lead manganese fluoride PbMnF4 (space group P-1, No. 2) by ML-r2SCAN+U -> energy distance to the next-lowest conduction band with the same spin orientation 0.56 eV
C28H20Fe2Bi4O20Sr (space group P-1, No. 2) by ML-r2SCAN+rVV10 -> energy distance to the next-lowest conduction band with the same spin orientation 0.02 eV